Machine-learning estimates (not calculations):

BaHf₀.₇₅Ge₀.₂₅O₃/LaInO₃ heterojunction, (001) orientation, at the in-plane lattice constant of BaSnO₃ by an ML model of a dielectric-dependent hybrid with spin–orbit coupling (remark: this method failed a lab check) -> valence band offset ΔEv (positive if lower in LaInO₃) -0.4 eV
BaTiO₃/PbTiO₃ heterojunction, (001) orientation, at the in-plane lattice constant of AgNbO₃ by an ML model of a dielectric-dependent hybrid with spin–orbit coupling (remark: this method failed a lab check) -> valence band offset ΔEv (positive if lower in PbTiO₃) -0.9 eV
Sr0.5Ca0.5SnO3/Ba0.5Ca0.5Zr0.25Hf0.75O3 on La0.5Bi0.5InO3(001) by an ML model of a dielectric-dependent hybrid with spin–orbit coupling (remark: this method failed a lab check) -> valence band offset ΔEv (positive if lower in Ba₀.₅Ca₀.₅Zr₀.₂₅Hf₀.₇₅O₃) -0.1 eV
KTa₀.₇₅Nb₀.₂₅O₃/LaAl₀.₂₅Ga₀.₇₅O₃ heterojunction, (001) orientation, at the in-plane lattice constant of NdScO₃ by an ML model of a dielectric-dependent hybrid with spin–orbit coupling (remark: this method failed a lab check) -> valence band offset ΔEv (positive if lower in LaAl₀.₂₅Ga₀.₇₅O₃) 0.0 eV